Surrogate-model predictions

the CsCl-type SmRh(111)/trigonal Li₂CeP₂(0001) interface was studied in ML-predicted r2SCAN+rVV10 (remark: this method failed a lab check: work of separation), where its work of separation (WoS) equals 1.77 J m⁻². Fm-3m NdS(100) on Pm-3m CuAu3(111) was studied in ML-predicted r2SCAN+rVV10, where its work of separation (WoS) equals 1.69 J m⁻².